Properties predicted by machine learning for materials that may not exist

Within ML-r²SCAN, a-SiO2/(Dy,Ta)Ox/a-HfO2 (Dy:Ta = 75:25 in the interlayer) (remark: a learned potential made the glass; this method failed a lab check; the HfO2 is largely crystalline) is found to have a Vth change of -0.268 V.